Estimated by a model fitted to DFT

| Crystal | Functional | Remark | Work of separation [J/m²] |
|---|---|---|---|
| Cd(101̄0) covered by LaMg(110) | estimated r²SCAN+rVV10 | - | 1.7 |
| Ag₃PSe₄(010) covered by Ni₃Sn₄(201̄) | estimated r²SCAN+rVV10 | this method failed a lab check: work of separation | 1.4 |
| KNdTe₂(101̄1) covered by PbSe(100) | estimated r²SCAN+rVV10 | - | 0.4 |
| perovskite CaSnO₃(001) covered by ScSe(100) | estimated r²SCAN+rVV10 | this method failed a lab check: work of separation | 2.4 |
| TlF₃(010) covered by Mo₃B₂(100) | estimated r²SCAN+rVV10 | this method failed a lab check: work of separation | 4.7 |
| ZrSi(010) covered by BaNb₄O₆(100) | estimated r²SCAN+rVV10 | - | 2.4 |
| Be(0001)/MgF₂(100) stack | estimated r²SCAN+rVV10 | this method failed a lab check: a work of adhesion's change between two substrates | 0.3 |
| Cmcm TaB(010) on Ibam V6Si5(011) | estimated r²SCAN+rVV10 | - | 4.8 |
| SrGa₄(112) covered by RuAl(100) | estimated r²SCAN+rVV10 | - | 4.2 |
| Hf(0001)/Ti-terminated TiB₂(0001) stack | estimated r²SCAN+rVV10 | this method has passed no lab check, and failed one on pairs that react | 4.4 |
| Pa-3 CuS2(100) on Im-3m Mo(100) | estimated r²SCAN+rVV10 | - | 4.2 |
| c-BN(110) covered by SrGa₄(101) | estimated r²SCAN+rVV10 | this method failed a lab check: work of separation | 1 |
| LiZnN(100) covered by bcc W(110) | estimated r²SCAN+rVV10 | this method failed a lab check: work of separation | 1.6 |
| P63/mcm Hf5Ge3(0001) on Pnma ZrGe(001) | estimated r²SCAN+rVV10 | - | 3.1 |
| LaZn(110) covered by CrB₄(101) | estimated r²SCAN+rVV10 | - | 2.8 |
| ZnAl₂O₄(110) covered by perovskite CaSnO₃(001) | estimated r²SCAN+rVV10 | - | 3 |
| Pt₂Si(112) covered by CuAu(001) | estimated r²SCAN+rVV10 | - | 3.3 |
| Ni₃C(011̄2) covered by Ta(110) | estimated r²SCAN+rVV10 | - | 4.9 |
| Pd₅B₂(100) covered by YAg(110) | estimated r²SCAN+rVV10 | - | 3.6 |
| I41/amd LuPO4(110) on P42/mnm MgTa2O6(100) | estimated r²SCAN+rVV10 | - | 2 |
| Al(001)/SrMoO₃(110) stack | estimated r²SCAN+rVV10 | this method has passed no lab check, and failed one on pairs that react | 2 |
| Ti(0001)/Nb-terminated NbB₂(0001) stack | estimated r²SCAN+rVV10 | this method has passed no lab check, and failed one on pairs that react | 4.9 |
| Ag₃PS₄(010) covered by NiSi(001) | estimated r²SCAN+rVV10 | this method failed a lab check: work of separation | 1.3 |
| Rh(001)/Ta-terminated tungsten carbide-structured TaN(101̄2) stack | estimated r²SCAN+rVV10 | this method has passed no lab check, and failed one on pairs that react | 5.7 |
| HgIn(101̄4) covered by V₃B₄(001) | estimated r²SCAN+rVV10 | - | 2.7 |
| I4/mcm Hf2Si(001) on Pm-3m BaMoO3(100) | estimated r²SCAN+rVV10 | - | 3.8 |
| P63/mmc GaSe(0001) on R-3m MgAl2Se4(0001) | estimated r²SCAN+rVV10 | - | 0.3 |
| GaF₃(0001) covered by Cr₂O₃(0001) | estimated r²SCAN+rVV10 | - | 1.3 |
| Li(110) covered by PrMg₂(110) | estimated r²SCAN+rVV10 | - | 1.3 |
| AlInAs₂(112) [zincblende (110)] covered by Zr₅Al₃C(101̄0) | estimated r²SCAN+rVV10 | this method failed a lab check: work of separation | 2.1 |
| P63/mmc Ru(10-10) on I4/mmm Tb2O2Te(101) | estimated r²SCAN+rVV10 | this method failed a lab check: work of separation | 1.9 |
| VRh₃(100) covered by WSi₂(110) | estimated r²SCAN+rVV10 | - | 5.2 |